Machine-learning estimates, not calculations

monoclinic ZrO2 (space group P21/c), substitutional Cd on the Zr site with one Ti atom in place of a host Zr atom as its nearest neighbour / ML-HSE06 (remark: shallow levels aren't counted) / location of ε(-2/-3) above the valence band edge 4.22 eV